Values estimated by a neural network for real and hypothetical materials (not simulated directly):

When a film of CaS(100) (Fm3̄m) on MoTe₂(0001) (P6₃/mmc) is calculated with ML-r2SCAN+rVV10, the interface dipole is -0.15 eV.

We ran ML-r2SCAN+rVV10 on a film of ZrN(100) (Fm3̄m) on AgLaOS(001) (P4/nmm), lattice match 4 and found that its interface dipole is -1.05 eV.

When a film of Rb₂HgO₂(110) (I4/mmm) on RbHoS₂(0001) (R3̄m) is calculated with ML-r2SCAN+rVV10, the interface dipole is 1.20 eV.

When Fm-3m GeTe(100) on P63mc AlN(0001)A, fit 2 is calculated with ML-r2SCAN+rVV10, the interface dipole is 1.04 eV.

We ran ML-r2SCAN+rVV10 on a film of ScB₂(0001) (P6/mmm) on Al₂O₃(0001) (R3̄c) and found that its interface dipole is 1.34 eV.

We ran ML-r2SCAN+rVV10 on a film of SiO₂(101) (P4₁2₁2) on MgSb₂O₆(001) (P4₂/mnm), lattice match 3 and found that its interface dipole is 2.18 eV.

When I41/a CaMoO4(001) on P63mc AlN(11-20) is calculated with ML-r2SCAN+rVV10, the interface dipole is -0.11 eV.

When P4/nmm Ta2Se(001) on F-43m InSb(110) is calculated with ML-r2SCAN+rVV10, the interface dipole is -0.37 eV.

We ran ML-r2SCAN+rVV10 on a film of Pt(111) (Fm3̄m) on SrMnO₃(111) (Pm3̄m) and found that its interface dipole is 1.09 eV.

When a film of V₆C₅(0001) (P3₁12) on Al₂O₃(011̄2) (R3̄c), lattice match 2 is calculated with ML-r2SCAN+rVV10, the interface dipole is 1.26 eV.

We ran ML-r2SCAN+rVV10 on a film of Li₂CN₂(100) (I4/mmm) on CaCN₂(011̄2) (R3̄m) and found that its interface dipole is 0.10 eV.

When a film of MgCl₂(0001) (P3̄m1) on GaAs(110) (F4̄3m), lattice match 3 is calculated with ML-r2SCAN+rVV10, the interface dipole is -0.09 eV.

When Fd-3m Si(111) on Pbcn CaB2O4(001) is calculated with ML-r2SCAN+rVV10, the interface dipole is 2.20 eV.

We ran ML-r2SCAN+rVV10 on a film of TaB₂(101̄2) (P6/mmm) on K₂PtCl₄(001) (P4/mmm) and found that its interface dipole is 1.79 eV.

We ran ML-r2SCAN+rVV10 on a film of ZrO₂(100) (P4₂/nmc) on SnTe(100) (Fm3̄m) and found that its interface dipole is -1.21 eV.

When Fd-3m Si(111) on Fm-3m PbPo(111) is calculated with ML-r2SCAN+rVV10, the interface dipole is 1.03 eV.